- AgMg(110)/N-ended ε-TaN-structured TaN(11−21) interface: ML-r²SCAN+rVV10 interlayer distance at the interface 1.53 angstrom
- Fe(110) on BaWO4(101) (scheelite structure): ML-r²SCAN+rVV10 interlayer distance at the interface 2.20 angstrom
- Cd(0001) on Si-ended La2SiO5(010) (X1 oxyorthosilicate structure): ML-r²SCAN+rVV10 interlayer distance at the interface 2.44 angstrom
- Zn(0001)/WSi2(001) interface: ML-r²SCAN+rVV10 interlayer distance at the interface 2.15 angstrom
- CoAl(110)/MgO(001) interface: ML-r²SCAN+rVV10 interlayer distance at the interface 2.60 angstrom
- Fe(110)/MoSi2(001) interface: ML-r²SCAN+rVV10 interlayer distance at the interface 1.83 angstrom
- Pd(111) on B-ended MoB2(0001) (rhombohedral MoB2 structure): ML-r²SCAN+rVV10 interlayer distance at the interface 1.93 angstrom
- Pd(111) on Y2SiO5(−111) (X2 oxyorthosilicate structure): ML-r²SCAN+rVV10 interlayer distance at the interface 1.99 angstrom